Predictions of a model fitted to DFT for possibly hypothetical materials (not calculations):

compound; space group; theory; ΔH_f [eV/atom]
Cs8KMg2Np2F21; C2; ML-DFT (r2SCAN); -3.48
BaNiIn2; Cmcm; ML-DFT (r2SCAN); -0.41